At the ML-HSE06 hybrid DFT level, NaHf<sub>6</sub>BiN<sub>10</sub> in Pnma shows a predicted band-gap energy of 1.56 eV.